* SmInS₃ (space group P6₃/mmc, No. 194), (0001) face: ML-r2SCAN (remark: 4f levels left out) IP 6.69 eV
* Zn(0001) on Li3PO4(010) (lithiophosphate structure): ML-r2SCAN+rVV10 (remark: this method failed a lab check) ideal work of separation 0.42 J m-2
* interface between MoV and a-HfO₂, interfacial oxygen 2 nm⁻²: ML-r2SCAN (remark: a learned potential made the glass; this method failed a lab check) effective work function (EWF) 3.95 eV
* MgSi(BO3)2 (space group R-3): ML-r2SCAN+U+rVV10 (remark: without LO-TO splitting) highest Γ-point phonon frequency 1276 cm-1
* NbCuO₆ (space group R-3, No. 148), (01-12) face: ML-r2SCAN+rVV10 IP 7.54 eV
* Nb₂O₅-HfO₂ glass (molar ratio 80.2:19.8): ML-r2SCAN+rVV10 (remark: a learned potential made the glass) mass per unit volume 4.57 g/cc
* GaAl₃Ta₂O₉ (space group P2₁, No. 4): ML-r2SCAN predicted VBM–CBM gap 1.64 eV
* niobium pentoxide (Nb₂O₅) (space group P4/n, No. 85): ML-r2SCAN clamped-ion dielectric permittivity ε(∞) 5.03
* Te₅₅Se₂₈Ge₁₂Mg₅ glass: ML-r2SCAN+rVV10 (remark: a learned potential made the glass) mass per unit volume 5.10 g/cc
* Ag3Y3HfTe8 (space group R-3m): ML-r2SCAN+rVV10 predicted VBM–CBM gap 0.66 eV
* double perovskite Ca₃WO₆(001) covered by TiO₂(101) [P4₂/mnm]: ML-r2SCAN+rVV10 with HSE06 band edges valence-band offset (film minus the substrate) 1.17 eV
* Zr-ended SrZrO₃(101)/Cr(110) interface: ML-r2SCAN+rVV10 with HSE06 band edges φ_Bn 1.47 eV
* palladium in tungsten at 850 K: ML-r2SCAN ΔG_seg (bulk → GB) -1.47 eV
* Ag₂Cu₂HfSr (space group R3m, No. 160): ML-r2SCAN ω_p 3.78 eV
* 1L MoSSe (Se side down) in contact with ZrSiTe: ML-r2SCAN+rVV10 with HSE06 band edges (remark: this method failed a lab check) φ_Bn 1.32 eV
* fergusonite samarium niobate: an ML model of an optimally tuned hybrid (remark: 4f levels left out) predicted VBM–CBM gap 5.93 eV
* Al₃O₅H (space group Cc, No. 9), (11-1) face, from the bulk band edges: ML-HSE06 IP 8.40 eV
* VNb₉O₂₅ (space group I-4, No. 82): ML-r2SCAN+U (remark: without LO-TO splitting) highest Γ-point phonon frequency 1003 cm-1
* Cr₃UO₁₀ (space group P-1, No. 2): ML-r2SCAN+U conduction-band effective mass 10.5 m_0
* MoAl5 on 4H-SiC(000-1): ML-r2SCAN with HSE06 band edges (remark: this method failed a lab check) φ_Bn 2.30 eV
* Mn₃HfSe (space group Pnma, No. 62), V_Mn⁰, under manganese-rich conditions: ML-r2SCAN ΔE_f 0.73 eV
* non-crystalline Zr₅₄Ta₂₈Ni₁₈: ML-r2SCAN (remark: a learned potential made the glass) mass per unit volume 9.40 g/cc
* AlZrLa₂ (space group P4₂/mnm, No. 136), (211) face: ML-r2SCAN r²SCAN ΔE_ads(H) -1.08 eV
* Yb3Si5 on AlGaN2(0001): ML-r2SCAN with HSE06 band edges (remark: this method failed a lab check) φ_Bn 1.48 eV
* SiO₂-B₂O₃-SrO glass (molar ratio 85.4:8.1:6.5): ML-r2SCAN with HSE06's shift (remark: a learned potential made the glass; this method failed a lab check) predicted Tauc optical gap 7.40 eV
* KLaSiS4 (space group P21): ML-r2SCAN and r2SCAN+rVV10 static dielectric constant ε_0 9.9
* titanium trialuminide (TiAl₃) (space group R-3m, No. 166): ML-r2SCAN+rVV10 predicted VBM–CBM gap 0.00 eV
* amorphous Sb32Si19As6Se43: ML-r2SCAN+D3 (remark: a learned potential made the glass) predicted E_g (without band tails) 1.44 eV
* Ti₂FeNi₄Li₅O₁₂ (space group C2, No. 5), (101) face: ML-r2SCAN IP 4.65 eV
* SnO2 (space group P-3m1), Ir on Sn's site, in the growth that favours it most: ML-r2SCAN+rVV10 with HSE06 band edges (remark: further charges may be stable) E_form (E_F at midgap) 0.71 eV
* TaSiSb (space group P4/nmm, No. 129), (001) face: ML-r2SCAN r²SCAN ΔE_ads(F) -0.10 eV
* CuSbS₃ (space group R-3, No. 148), V_S⁰, under sulfur-rich conditions: ML-r2SCAN+rVV10 ΔE_f 1.55 eV